A fitted model's guesses for possibly hypothetical materials (not calculations).

Crystal	Space group	Method	Mean electron mass [electron masses]
Tl2CuVSe4	Pmn21	ML-r2SCAN+rVV10	2.51
Pb₂HgO₂Br₂	C2/m	ML-r2SCAN+rVV10	0.48
Ba₃Mo₂O₂(PO₄)₄	P1̄	ML-r2SCAN+U	21.2
ordered CdI₁.₅Cl₀.₅	C2/m	ML-r2SCAN+rVV10	0.44
AgPO₃	P1̄	ML-r2SCAN	0.55
CsRbAg₂Se₂	P2₁/m	ML-r2SCAN+rVV10	0.31
EuYZnS₃	Cmcm	ML-r2SCAN	0.61
PdSn3O8	Immm	ML-r2SCAN	0.63
K₄Hg₈I₃BrO₈	Cmcm	ML-r2SCAN	0.39
LaYBi₂SeSO₄	P2₁/m	ML-r2SCAN	0.36
Zn₃SiGe₂Te₃Se₁₈	P1	ML-r2SCAN	1.02
C38H24Rh2N6O10	P-1	ML-r2SCAN+rVV10	5.3
Rb₃Sc₂Cl₉	R3̄c	ML-r2SCAN+rVV10	8.4
CeNpF₆	Immm	ML-r2SCAN+U	21.6
C10H18N2O2	P-1	ML-r2SCAN+rVV10	3.9
La₃Ga₃Al₂O₁₂	Ia3̄d	ML-r2SCAN	0.44
Zr₂SiSn₉O₂₄	P2/c	ML-r2SCAN	0.33
Cu₃Bi₂AsSO₇	C222₁	ML-r2SCAN	0.79
CsKCl2	Cmcm	ML-r2SCAN+rVV10	0.44
Mg3Mn7Ti4O22	Amm2	ML-r2SCAN	3.4
PdSeCl₂	P1̄	ML-r2SCAN+rVV10	0.89
Sr₃ScBi₃	P1̄	ML-r2SCAN+rVV10	1.91
Ca₃Ag₂Cl₈	P1̄	ML-r2SCAN, without spin-orbit coupling, over all directions	0.50
Y13Lu3VSbO29	P-6	ML-r2SCAN	10.9